Estimates, from a fitted model

For each compound: ML-estimated H_V [GPa]; ML-estimated Debye temperature Θ_D [K]
Cs3Nd3Ta5O7 6.3 241
AlSe3Y2 3.5 253
LaORh3 5.2 270
Ce0.06La0.94N0.94 (Fm-3m, #225) 10 347
In0.22Y0.78Pd3S4 3.8 263
Pt5Si3 7.9 279
Nd2OPb 3.1 207
Ti0.94Nb0.06C 31 907
Ta1.54V1.46 2.6 270
Ti0.75V0.25C 33 918
InPdSe 2.9 204
Bi4Na12S13 (I-43m, #217) 1.0 222
Ga2Mn2Pr 4.1 292
Sn12Ti 1.4 197
MgBi2O4 4.2 273
BaNa2S6Si2 2.1 254